MgO2 (P21/c, No. 14) / ML-r2SCAN meta-GGA / static dielectric constant: 6.6
AgNb4Ta2LiO10F12 (C2/c, No. 15) / ML-r2SCANh / static dielectric constant: 18.0
Ca8As5Cl (I-4) / ML-r2SCAN+rVV10 and HSE06 / static dielectric constant: 18.2
AlFeSr2O5 (Ima2, No. 46) / ML-r2SCAN+U, with HSE06's ε∞ / static dielectric constant: 15.1
Mg3Bi6Mo4O24 (P-1) / ML-PBEsol+U / static dielectric constant: 27.3
Hg2As2PSe (P21212, No. 18) / ML-r2SCAN meta-GGA / static dielectric constant: 17.7
TiSb3AsSe8 (F-43m, No. 216) / ML-r2SCAN and r2SCAN+rVV10 / static dielectric constant: 26.9
PbSrSi3O9 (P-6c2, No. 188) / ML-r2SCAN meta-GGA / static dielectric constant: 8.2
GaSiAsS6Cl (P212121, No. 19) / ML-r2SCAN and r2SCAN+rVV10 / static dielectric constant: 6.07
NaBa4CuO10V2 (I-42m, No. 121) / ML-r2SCAN meta-GGA / static dielectric constant: 16.5
Be3Bi2AsPN18 (P-1) / ML-r2SCAN meta-GGA / static dielectric constant: 13.0
Li6SbAs (I41/amd, No. 141) / ML-HSEsol / static dielectric constant: 16.3